formula, symmetry, method, long-wavelength index of refraction
BaAgFeF6, Cm, ML-r²SCAN shifted to the HSE06 gap, 1.588
trigonal LaCoTeO₆, "P312, #149", ML-r²SCAN+U shifted to the HSE06 gap, 1.99
rhombohedral Hf₂Te₂H₃IBr₂, "R3m, #160", ML-r²SCAN+rVV10 shifted to the HSE06 gap, 2.71
NaLi4O(PO4)2Br, P21/c, ML-r²SCAN shifted to the HSE06 gap, 1.565
tetragonal Cs₂NbTeBr₅, "I4mm, #107", ML-r²SCAN+rVV10 shifted to the HSE06 gap, 2.21
triclinic Co₂(CrO₄)₃, "P-1, #2", ML-r²SCAN+U shifted to the HSE06 gap, 2.33
cubic Tl₂NiF₆, "Fm-3m, #225", ML-r²SCAN+U shifted to the HSE06 gap, 1.80
tetragonal Na₃PS₄, "P-42₁c, #114", ML-r²SCAN+rVV10 shifted to the HSE06 gap, 2.04
tetragonal Fr₃SiB₃O₈, "I-4, #82", ML-r²SCAN shifted to the HSE06 gap, 1.65
tetragonal LiAg₂SbSe₄, "I-4, #82", ML-r²SCAN+rVV10 shifted to the HSE06 gap, 2.85
Rb6IBr5, C2/m, ML-r²SCAN+rVV10 shifted to the HSE06 gap, 1.62
tetragonal Cs₂RbRhCl₆, "I4/mmm, #139", ML-r²SCAN+U+rVV10 shifted to the HSE06 gap, 1.76